Calculated results with some random noise added

{"formula": "α-Al2O3", "sg": "R-3c, rhombohedral", "case": "pair made of an interstitial H atom and an Al monovacancy", "xc": "approximate HSE", "remark": "v_Al can rearrange into a lower defect", "pairing energy (positive = bound) for V_Al′′ + H_i• ⇌ (V_Al-H_i)′ [eV]": 2.88}
{"formula": "2H-AlN", "case": "pair made of substitutional Ge on the Al site and substitutional Ca on the Al site", "xc": "approximate HSE", "pairing energy (positive = bound) for Ca_Al• + Ge_Al• ⇌ (Ca_Al-Ge_Al)•• [eV]": -0.19}
{"formula": "diamond cubic Si", "case": "pair made of an interstitial F atom and a vacancy", "xc": "approximate HSE", "pairing energy (positive = bound) for V_Si× + F_i′ ⇌ (V_Si-F_i)′ [eV]": 2.45}
{"formula": "polar orthorhombic HfO2", "sg": "Pca21, orthorhombic", "case": "pair made of an interstitial H atom and substitutional Ta on the Hf site", "xc": "approximate HSE", "remark": "some electrons of Ta_Hf–H_i(-6) may be the host's own; Ta_Hf–H_i(-6) may not be converged; some electrons of Ta_Hf(-5) may be the host's own; Ta_Hf(-5) may not be converged", "pairing energy (positive = bound) for Ta_Hf′′′′′ + H_i′ ⇌ (Ta_Hf-H_i)′′′′′′ [eV]": -0.05}